Approximate values from a learned model for possibly hypothetical materials (not first-principles results):

Ni2MnAl [I4/mmm]
functional: ML-r²SCAN
density of states at the Fermi level: 0.395 per eV per atom

KRb2Ag2Cl7 [I4/mmm]
functional: ML-r²SCAN+rVV10
density of states at the Fermi level: 0.194 per eV per atom

Ba5In2Cd2 [Cmce]
functional: ML-r²SCAN
density of states at the Fermi level: 0.89 per eV per atom

CaCoRuSi2 [I-4m2]
functional: ML-r²SCAN
density of states at the Fermi level: 0.509 per eV per atom

Hf3PdC [Cmcm]
functional: ML-r²SCAN
density of states at the Fermi level: 0.523 per eV per atom

LaSn2S4 [Cmcm]
functional: ML-r²SCAN+rVV10
density of states at the Fermi level: 0.438 per eV per atom

Hf3PdMg3Si2 [P-62m]
functional: ML-r²SCAN
density of states at the Fermi level: 0.386 per eV per atom

Hf4Zr7Cu2Ir2Se2 [P3]
functional: ML-r²SCAN
density of states at the Fermi level: 0.79 per eV per atom

La2Pd6TcP [R-3m]
functional: ML-r²SCAN
density of states at the Fermi level: 0.508 per eV per atom

Zr2PdH2 [P1]
functional: ML-r²SCAN
density of states at the Fermi level: 0.565 per eV per atom

LaPt3In4 [P4/mmm]
functional: ML-r²SCAN
density of states at the Fermi level: 0.489 per eV per atom

BiSbTe14Pd8 [R3]
functional: ML-r²SCAN
density of states at the Fermi level: 0.516 per eV per atom